Estimates, from a fitted model

Columns: ML-estimated band gap E_g [eV]; ML-estimated polycrystalline bulk modulus [GPa]; ML-estimated dielectric constant; ML-estimated elastic modulus [GPa]
Sn2AuI7, 1.6 13.3 12.6 16
CsGdHgO3, 3.6 60 12.0 60
Na2ZnGe1.88Sn0.12Se6, 2.3 23.9 9.4 31
La2AgClO3, 3.5 77 17.5 90
Sr3Hf2ZrO9, 5.5 157 30.0 230
Gd3InS6 (#36), 2.2 76 18.4 80
Ba0.8Sr0.2BrI, 5.2 25.2 9.4 30
Rb2RuBr6, 1.5 14.0 7.6 16
Sr6YB3S9F6, 3.3 46.8 10.9 60
Mg2OF, 5.6 117 8.6 190
Al5P3Se3, 2.3 50.0 9.9 72
Lu0.4Tb0.6VO4 (#141), 3.6 133 10.9 140
Sc3Nb9Cl2O26, 3.4 116 34.7 150
Al0.408Fe0.072Ga1.46In0.06O3, 4.3 192 11.5 220
Si0.77Ge0.23 (Fd-3m), 1.0 91 12.2 150
LiBr0.79I0.21, 6.5 23.9 13.0 34